formula  functional  Schottky barrier Φ_n [eV]
In(101) on BeAl2O4(100) (olivine structure)  ML-r2SCAN+rVV10 with HSE06 band edges  4.50
TiN (001) on Al2SiO5 (101)  ML-r2SCAN+rVV10 with HSE06 band edges  1.80
Ru(0001) on Li3PO4(110) (lithiophosphate structure)  ML-r2SCAN+rVV10 with HSE06 band edges  4.56
CuAu (101) on ThO2 (110)  ML-r2SCAN+rVV10 with HSE06 band edges  3.58
Pb (001) on CaZrO3 (001)  ML-r2SCAN+rVV10 with HSE06 band edges  1.92
Cu (001) on LiF (110)  ML-r2SCAN+rVV10 with HSE06 band edges  5.94
Cd(0001) on LaAlO3(10−14) (rhombohedral perovskite structure)  ML-r2SCAN+rVV10 with HSE06 band edges  1.25
Au(001) on Ta2O5(100) (B-type pentoxide structure)  ML-r2SCAN+rVV10 with HSE06 band edges  0.77
Cr (110) on NaCl (001)  ML-r2SCAN+rVV10 with HSE06 band edges  1.93
Rh (001) on V2O5 (001)  ML-r2SCAN+rVV10 with HSE06 band edges  0.49
Ru(0001) on MgF2(100) (rutile structure)  ML-r2SCAN+rVV10 with HSE06 band edges  3.03
Al (001) on PbF2 (111)  ML-r2SCAN+rVV10 with HSE06 band edges  1.80
Pd (001) on ZnF2 (110)  ML-r2SCAN+rVV10 with HSE06 band edges  1.85
Al3Sc (111) on K-ended KMgF3 (001)  ML-r2SCAN+rVV10 with HSE06 band edges  3.74
Os (0001) on HfGeO4 (001)  ML-r2SCAN+rVV10 with HSE06 band edges  2.32
Ni (001) on AlF3 (01−12)  ML-r2SCAN+rVV10 with HSE06 band edges  2.29
AgMg (110) on Ta2O5 (110)  ML-r2SCAN+rVV10 with HSE06 band edges  0.84
TiAl (101) on La-ended La2SiO5 (010)  ML-r2SCAN+rVV10 with HSE06 band edges  1.69
Os (0001) on CaF2 (111)  ML-r2SCAN+rVV10 with HSE06 band edges  4.11
CuPd (110) on ZrO2-ended BaZrO3 (001)  ML-r2SCAN+rVV10 with HSE06 band edges  2.08
Pd (111) on LiTaO3 (10−10)  ML-r2SCAN+rVV10 with HSE06 band edges  2.14
La(001) on BAs(110) (zinc blende structure)  ML-r2SCAN+rVV10 with HSE06 band edges  1.47
Sn (100) on ZnO (10−10)  ML-r2SCAN+rVV10 with HSE06 band edges  -0.17
Sn (100) on Bi2O3 (010)  ML-r2SCAN+rVV10 with HSE06 band edges  1.03
Ru (0001) on corundum-type Ga2O3 (11−20)  ML-r2SCAN+rVV10 with HSE06 band edges  1.08
V (110) on KCl (001)  ML-r2SCAN+rVV10 with HSE06 band edges  1.43
Al (111) on Nb2O5 (110)  ML-r2SCAN+rVV10 with HSE06 band edges  0.48
TiN(001) on KCl(110) (rock salt structure)  ML-r2SCAN+rVV10 with HSE06 band edges  1.60
Be (0001) on CdF2 (110)  ML-r2SCAN+rVV10 with HSE06 band edges  0.31
Pd (111) on ThO2 (111)  ML-r2SCAN+rVV10 with HSE06 band edges  3.15
Pt (001) on LiTaO3 (11−20)  ML-r2SCAN+rVV10 with HSE06 band edges  2.04
CuAu (101) on SrO-ended SrTiO3 (001)  ML-r2SCAN+rVV10 with HSE06 band edges  1.51